Estimated by a model fitted to DFT

polar orthorhombic HfO2 (space group Pca21), 1NN complex of C substituting for O with interstitial Co; surrogate HSE06; binding energy with the Fermi level at the conduction band's bottom: 0.07 eV